Learned estimates of DFT results for materials that may not exist:

Calculations on La0.5Y0.5InO3/PbHf0.25Sn0.75O3 on AgTaO3(001) with an ML model of a dielectric-dependent hybrid with spin–orbit coupling (remark: this method failed a lab check) yield a conduction band discontinuity ΔE_c (positive if higher in PbHf0.25Sn0.75O3) of -1.10 eV.
Calculations on amorphous Y0.4Al0.3Si0.19Ti0.11Ox with ML-HSE (remark: a learned potential made the glass) yield an estimated band gap including tail states of 4.78 eV.
With ML-r²SCAN, we obtain for Ru3MoNi3FeF24 (space group R-3) a G of 32.1 GPa.
Calculations on Gd2Hf3SiW3O20 (space group P21) with ML-r²SCAN (remark: without LO-TO splitting) yield an ω_max(Γ) of 1025 cm-1.
With ML-r²SCAN, we obtain for the neutral V_{O} defect in PtNiO3 (space group C2/m) (oxygen-rich environment) a formation enthalpy of 2.48 eV.
Calculations on the neutral V_{Mo} defect in Mo15S19 (space group P63/m) (molybdenum-rich environment) with ML-r²SCAN yield a formation enthalpy of 2.35 eV.
Calculations on amorphous Si-La-O-N (cation ratio Si:La = 68:32, N/(N+O) = 0.43) with ML-r2SCAN+rVV10 (remark: a learned potential made the glass) yield a mass density (ρ) of 4.22 g/cm3.
With ML-r²SCAN, we obtain for Al7Au3Tb (space group R-3c) a G of 71 GPa.
With ML-r²SCAN, we obtain for ScHf2 (space group P-62m) a bulk modulus K of 92 GPa.
With ML-TASK, we obtain for NiReV2CsO10 (space group P1) an estimated band gap E_g of 2.28 eV.
With ML-r2SCAN+U, we obtain for Bi5La3O12 (space group P21) a m_h* of 6.3 m_e.
With ML-r2SCAN+rVV10 with HSE06 band edges, we obtain for a GdNbO4 (22-1)/BaSi2O5 (100) stack (remark: 4f levels left out) a valence band discontinuity ΔE_v (positive if higher in GdNbO4) of 0.29 eV.
Calculations on Ca3SnO (110) covered by Pd2B (101) with ML-r2SCAN+rVV10 with HSE06 band edges (remark: this method failed a lab check) yield an electron Schottky barrier of 0.73 eV.
Calculations on amorphous Ga–Ge–As–Te (15 at.% Ga, 10 at.% Ge, 34 at.% As and 41 at.% Te) with an ML model of a learned potential yield a mass density (ρ) of 5.11 g/cm3.
With ML-r2SCAN+rVV10 with HSE06 band edges, we obtain for the 1L SnSe/HfSiS interface (remark: this method failed a lab check) an electron Schottky barrier of 1.30 eV.
With ML-r²SCAN, we obtain for the (321) surface of Ba2BeAs2 (space group Ibam) a surface energy of 0.51 J/m2.
Calculations on the β-(AlxGa1−x)2O3 (x = 0.625)/β-(AlxGa1−x)2O3 (x = 0.75) heterojunction on a (−201) β-Al0.5Ga1.5O3 substrate with an ML model of a dielectric-dependent hybrid with spin–orbit coupling (remark: this method failed a lab check) yield a valence band discontinuity ΔE_v (positive if higher in β-Al1.25Ga0.75O3) of 0.10 eV.
With ML-r²SCAN, we obtain for a ZnMg2Ba(010) slab (space group Cmcm) a surface energy of 0.49 J/m2.
Calculations on HfBa2S4 (space group P42/mbc) with ML-r2SCANh yield a static k value of 25.4.
With ML-r2SCAN+rVV10, we obtain for the (01-12) surface of Na4Tl2Te3 (space group R-3m) a surface energy of 0.31 J/m2.
Calculations on ScNiBi (110) on KNdTe2 (10-14) with ML-r2SCAN+rVV10 (remark: this method failed a lab check) yield an ideal work of separation of 0.89 J/m2.
Calculations on the dilute limit of W doping in bcc Nb with ML-r²SCAN yield a solution energy relative to the elemental solute of -0.05 eV.
With ML-r2SCAN on a learned potential's paths, we obtain for In migration by the vacancy mechanism in InCoAs (space group P63/mmc) (path: the easiest) an E_m of 0.75 eV.
Calculations on I4/mcm Nb5Si3(110) on Ibam SiS2(010) with ML-r2SCAN+rVV10 (remark: this method failed a lab check) yield an ideal work of separation of 1.85 J/m2.